BScTeO6 (P-31c, no. 163) was studied in ML-HSE06, where its electronic dielectric constant equals 3.68.
Rb2KInH6 (Fm-3m) was studied in ML-HSE06, where its electronic dielectric constant equals 3.10.
Within ML-HSE06, B3C3N2 (P-6m2, no. 187) is found to have an electronic dielectric constant of 5.89.
AgCu2InF8 (I-4, no. 82) was studied in ML-r2SCAN, where its ion-clamped dielectric constant (r²SCAN) equals 3.18.
BiMg2O2(AsO4) (Cmc21) was studied in ML-HSE06, on the structure from r2SCAN, where its optical dielectric constant ε∞ calculated with HSE06 equals 3.37.
Within ML-r2SCAN, double perovskite Ca2InNbO6 is found to have an electronic dielectric constant of 4.35.
CaGe2S4 (Pnma, no. 62) was studied in ML-r2SCAN and r2SCAN+rVV10, where its electronic dielectric constant equals 5.82.
Within ML-HSE06, on the structure from r2SCAN, GdAl3O6 (R-3c, no. 167) is found to have an electronic dielectric constant of 3.42.
KAsN3F15 (Cmce, no. 64) was studied in ML-HSE06, where its electronic dielectric constant equals 1.86.
CuTi2VO6 (R3, no. 146) was studied in ML-HSE06, where its electronic dielectric constant equals 8.5.
Within ML-r2SCAN, Ge2H10C2SO3 (P-1) is found to have an electronic dielectric constant of 2.79.
Within ML-r2SCAN+U and HSE06, Cs2NaNiF6 (I4/mmm, no. 139) is found to have an electronic dielectric constant of 2.39.
Within ML-HSE06, Ba2GdAl5O11 (Pn-3m, no. 224) is found to have an electronic dielectric constant of 2.92.
Within ML-r2SCAN, ordered In0.25Ga0.5Al0.25Sb (P-42m, no. 111) is found to have an ion-clamped dielectric constant (r²SCAN) of 14.0.
ordered Zn0.5Cd0.5Fe2O4 (F-43m, no. 216) was studied in ML-HSE06, where its electronic dielectric constant equals 4.87.
AuSbO2F2 (C2/c) was studied in ML-HSE06, where its electronic dielectric constant equals 3.50.
Within ML-r2SCAN and HSE06, Eu2H3Cl (I-43m, no. 217) is found to have an electronic dielectric constant of 4.78.
Within ML-r2SCAN and HSE06, Be2AlNbO6 (R-3, no. 148) is found to have an electronic dielectric constant of 3.96.
Within ML-HSE06, C16H14ClNO3S (P1, no. 1) is found to have an electronic dielectric constant of 2.82.
TlYbI3 (Pnma) was studied in ML-HSE06, where its electronic dielectric constant equals 4.38.
TiTaVO6 (P42nm) was studied in ML-r2SCAN+U and HSE06, where its electronic dielectric constant equals 5.44.
Within ML-r2SCANh, YGaMoO6 (Pna21, no. 33) is found to have an electronic dielectric constant of 4.74.
Within ML-r2SCAN, CaPbF6 (R-3, no. 148) is found to have an ion-clamped dielectric constant (r²SCAN) of 2.15.
Within ML-r2SCAN, In2GaAs3 (P3m1, no. 156) is found to have an ion-clamped dielectric constant (r²SCAN) of 13.3.
Within ML-HSE06, Ba2O(OH)2 (R-3m, no. 166) is found to have an electronic dielectric constant of 2.99.
Within ML-HSE06, GeReO4 (P2/m, no. 10) is found to have an electronic dielectric constant of 5.70.
Cu3VO2Se2 (Cmm2, no. 35) was studied in ML-r2SCAN, where its electronic dielectric constant equals 7.78.
Ag2CdSe2 (P21/c) was studied in ML-r2SCAN, where its ion-clamped dielectric constant (r²SCAN) equals 10.4.
ordered LaAgSe1.5S0.5 (P21/c, no. 14) was studied in ML-r2SCAN, where its ion-clamped dielectric constant (r²SCAN) equals 8.2.
Within ML-r2SCAN, RbKSe (F-43m, no. 216) is found to have an ion-clamped dielectric constant (r²SCAN) of 3.16.
Sr2Ag2SeSCl2 (P4/nmm, no. 129) was studied in ML-r2SCAN, where its ion-clamped dielectric constant (r²SCAN) equals 4.92.
Within ML-r2SCAN and r2SCAN+rVV10, K2C6O4Br2·2H2O (P21/c, no. 14) is found to have an electronic dielectric constant of 3.23.